Surrogate-model predictions

| formula | theory | work of separation [J/m²] |
|---|---|---|
| I41md TaP(103) on Fm-3m AcH2(110) | ML-r²SCAN+rVV10 | 1.51 |